# A fitted model's guesses for known or invented materials

Eu vacancy migration in monoclinic EuGe(PO4)2 (space group C2/m, no. 12) (ion charge: 1, path: the easiest) was studied in ML-HSE06 on a learned potential's paths, where its migration energy equals 2.28 eV.
Cs hopping between interstitial positions in triclinic Cs6Ni4Mo2At3O25 (space group P-1, no. 2) (ion charge: 2, path: the easiest) was studied in ML-HSE06 on a learned potential's paths, where its migration energy equals 0.57 eV.
Fe migration by the vacancy mechanism in Fe2VGe (space group F-43m) (path: the easiest) was studied in ML-r²SCAN on a learned potential's paths, where its migration energy equals 1.06 eV.
Within ML-HSE06 on a learned potential's paths, Cd vacancy migration in triclinic Cd4Sb3TeAsSe9 (space group P1, no. 1) (ion charge: 2, path: the easiest) is found to have a migration energy of 0.84 eV.
Within ML-HSE06 on a learned potential's paths, La hopping between interstitial positions in monoclinic La2MoO6 (space group P2_1/c, no. 14) (ion charge: 3, path: the easiest) is found to have a migration energy of 1.30 eV.
Within ML-r²SCAN on a learned potential's paths, Cr hopping between interstitial positions in monoclinic Cr (chromium metal) (space group C2/c, no. 15) (path: the easiest) is found to have a migration energy of 0.38 eV.
Within ML-r²SCAN on a learned potential's paths, Ba hopping between interstitial positions in orthorhombic Ba2SrO3 (space group Immm, no. 71) (ion charge: 2, path: the easiest) is found to have a migration energy of 0.48 eV.
Within ML-r²SCAN+rVV10 on a learned potential's paths, Mg hopping between interstitial positions in orthorhombic MgHgTe2 (space group Pmc2_1, no. 26) (ion charge: 2, path: the easiest) is found to have a migration energy of 0.51 eV.
Sr vacancy migration in tetragonal SrTiO3 (STO) (space group P4mm, no. 99) (ion charge: 2, path: the easiest) was studied in ML-r²SCAN on a learned potential's paths, where its migration energy equals 4.05 eV.
Ca vacancy migration in monoclinic CaGa4O7 (space group C2/c, no. 15) (ion charge: 2, path: the easiest) was studied in ML-r²SCAN on a learned potential's paths, where its migration energy equals 3.52 eV.
Be hopping between interstitial positions in orthorhombic CdBe7Se8 (space group Cmcm, no. 63) (ion charge: 2, path: the easiest) was studied in ML-HSE06 on a learned potential's paths, where its migration energy equals 0.74 eV.
Within ML-HSE06 on a learned potential's paths, O vacancy migration in triclinic SiTiO4 (space group P-1, no. 2) (ion charge: -2, path: the easiest) is found to have a migration energy of 0.86 eV.
Within ML-r²SCAN on a learned potential's paths, N vacancy migration in orthorhombic Pr2WN4 (space group Fddd, no. 70) (ion charge: -3, path: the easiest) is found to have a migration energy of 1.45 eV.
Within ML-HSE06 on a learned potential's paths, Se hopping between interstitial positions in cubic MgCd3Se4 (space group P-43m, no. 215) (path: the easiest) is found to have a migration energy of 0.39 eV.
Sr hopping between interstitial positions in orthorhombic Sr3GeO (space group Pnma, no. 62) (ion charge: 2, path: the easiest) was studied in ML-r²SCAN+rVV10 on a learned potential's paths, where its migration energy equals 0.16 eV.
Within ML-HSE06 on a learned potential's paths, Mg migration by the vacancy mechanism in Bi2MgO4 (space group C2) (charge: 2, path: the easiest) is found to have a migration energy of 1.65 eV.
Within ML-r²SCAN on a learned potential's paths, Se vacancy migration in hexagonal ZnSe (zinc(II) selenide) (space group P6_3mc, no. 186) (ion charge: -2, path: the easiest) is found to have a migration energy of 1.55 eV.
Within ML-r²SCAN on a learned potential's paths, Fe vacancy migration in orthorhombic PrFeSi (space group Pnma, no. 62) (path: the easiest) is found to have a migration energy of 1.29 eV.
Within ML-HSE06 on a learned potential's paths, Cd migration by the vacancy mechanism in Zn2Cd3Cu5Si12Se4O42 (space group P-1) (charge: 2, path: the easiest) is found to have a migration energy of 1.91 eV.
Be vacancy migration in hexagonal BeS (beryllium sulphide) (space group P6_3mc, no. 186) (ion charge: 2, path: the easiest) was studied in ML-r²SCAN+rVV10 on a learned potential's paths, where its migration energy equals 1.50 eV.
Na vacancy migration in monoclinic Na2SeO3 (sodium selenite) (space group P2_1/c, no. 14) (ion charge: 1, path: the easiest) was studied in ML-HSE06 on a learned potential's paths, where its migration energy equals 0.47 eV.
Within ML-r²SCAN on a learned potential's paths, W vacancy migration in orthorhombic ZrWB4 (space group Cmmm, no. 65) (path: the easiest) is found to have a migration energy of 4.09 eV.
Within ML-HSE06 on a learned potential's paths, S vacancy migration in orthorhombic PrScS3 (space group Pnma, no. 62) (ion charge: -2, path: the easiest) is found to have a migration energy of 0.98 eV.
Ge migration by the vacancy mechanism in Nb2Ge3 (space group Cmcm) (path: the easiest) was studied in ML-r²SCAN on a learned potential's paths, where its migration energy equals 0.39 eV.
Within ML-HSE06 on a learned potential's paths, Ca hopping between interstitial positions in tetragonal calcium tungsten oxide (ion charge: 2, path: the easiest) is found to have a migration energy of 0.46 eV.
Within ML-r²SCAN+U on a learned potential's paths, Ca vacancy migration in orthorhombic Ca2YFe2AlO7 (space group Ima2, no. 46) (ion charge: 2, path: the easiest) is found to have a migration energy of 1.04 eV.
N vacancy migration in orthorhombic Mg2MnN3 (space group Cmc2_1, no. 36) (ion charge: -3, path: the easiest) was studied in ML-r²SCAN on a learned potential's paths, where its migration energy equals 1.28 eV.
O vacancy migration in rhombohedral Gd4Hf3O12 (space group R3, no. 146) (ion charge: 2, path: the easiest) was studied in ML-r²SCAN on a learned potential's paths, where its migration energy equals 0.50 eV.
Within ML-r²SCAN on a learned potential's paths, O vacancy migration in cubic La4ON3 (space group Pm-3m, no. 221) (path: the easiest) is found to have a migration energy of 2.61 eV.
Within ML-HSE06 on a learned potential's paths, Sr vacancy migration in orthorhombic SrNi2 (space group Pnma, no. 62) (path: the easiest) is found to have a migration energy of 0.51 eV.
Ba vacancy migration in cubic Ba2IrPtZn6 (space group Fm-3m, no. 225) (path: the easiest) was studied in ML-r²SCAN on a learned potential's paths, where its migration energy equals 1.06 eV.
Sr vacancy migration in triclinic SrZnB2O5 (space group P-1, no. 2) (ion charge: 2, path: the easiest) was studied in ML-r²SCAN on a learned potential's paths, where its migration energy equals 1.96 eV.